At the ML-r2SCAN+U level, FeAsO2Cl2 (Pbam) shows an equivalent Debye temperature for the first phonon frequency moment of 529 K. According to ML-r2SCAN+U, NiPdGaF6 (C2/c, monoclinic) has an equivalent Debye temperature for the first phonon frequency moment of 525 K. According to ML-DFT-r2SCAN, Sr2TeLuO6 (P2_1/c, monoclinic) has an equivalent Debye temperature for the first phonon frequency moment of 537 K. According to ML-r2SCAN+rVV10, SrSb2S4 (C2/m, monoclinic) has an equivalent Debye temperature for the first phonon frequency moment of 326 K. At the ML-DFT-r2SCAN level, ScPd3 (Pm-3m, cubic) shows an equivalent Debye temperature for the first phonon frequency moment of 279 K. At the ML-DFT-r2SCAN level, Ca2Sc2Si2O (I4/mmm, tetragonal) shows an equivalent Debye temperature for the first phonon frequency moment of 447 K. According to ML-r2SCAN+rVV10, CdZnSeS (P2/m, monoclinic) has an equivalent Debye temperature for the first phonon frequency moment of 311 K. According to ML-DFT-r2SCAN, MnPt (Pm-3m, cubic) has an equivalent Debye temperature for the first phonon frequency moment of 291 K. According to ML-DFT-r2SCAN, Sc3SnSe4S2 (R-3m) has an equivalent Debye temperature for the first phonon frequency moment of 323 K. According to ML-r2SCAN+rVV10, Sm3Au3As4 (I-43d) has an equivalent Debye temperature for the first phonon frequency moment of 222 K. At the ML-DFT-r2SCAN level, Ba3ZnS4 (R-3c, rhombohedral) shows an equivalent Debye temperature for the first phonon frequency moment of 282 K. At the ML-r2SCAN+rVV10 level, RbBeCl3 (P63/mmc) shows an equivalent Debye temperature for the first phonon frequency moment of 400 K.